# Values estimated by a neural network for known or invented materials (not simulated directly)

With ML-r2SCAN+rVV10, from the Fermi surface, we obtain for Sc2CAs (P3m1, no. 156) a direction-averaged plasma frequency of 4.3 eV. With ML-r2SCAN+rVV10, we obtain for Pb3Bi2Te2Po4 (0001) (R-3m, no. 166) an E_vac − E_VBM of 5.1 eV. With ML-DFT (r2SCAN), we obtain for Zn5Ga5W2 (C2/m, no. 12) (remark: without LO-TO splitting) a top zone-centre optical mode of 273 1/cm. Calculations on Sm2RuIr3 (P6_3/mmc, no. 194) with ML-DFT (r2SCAN) yield a shear modulus μ of 68 GPa. With ML-r2SCAN with HSE06 band edges, we obtain for Zr at the Cu position (ZrCu) in CuBeGaSe3 (Cm, no. 8) (at the chemical potential limit most favorable to the defect) (remark: further charges may be stable) a formation energy with the Fermi level at midgap of 3.8 eV. Calculations on amorphous indium-aluminum-arsenic-sulfur (85 at.% In, 6 at.% Al, 4 at.% As and 5 at.% S) with ML-r2SCAN with HSE06's shift (remark: a learned potential made the glass; this method failed a lab check) yield an estimated Tauc gap energy E_T of 0.8 eV. Calculations on the (100) surface of SrS3O10 (P21/c) with ML-DFT (r2SCAN) yield a γ_surf of 0.2 J/m2. Calculations on Ba3Ca8In2Se6O26 (P2/c) with ML-DFT (r2SCAN) yield a m_h of 4 m0. Calculations on Ti4SiN2As (P-6m2, no. 187) with ML-DFT (r2SCAN) yield a shear modulus μ of 110 GPa. With ML-r2SCAN+rVV10, without spin-orbit coupling, over all directions, we obtain for Mg2ZnS3 (Cmc21) an effective mass of electrons of 0.26 m0. Calculations on Ga in Cu at 700 K with ML-DFT (r2SCAN) yield a free energy of grain boundary segregation of -0.2 eV. With ML-DFT (r2SCAN), we obtain for a PdAs2/GaP(110) Schottky contact an interfacial energy σ of 0.9 J/m2.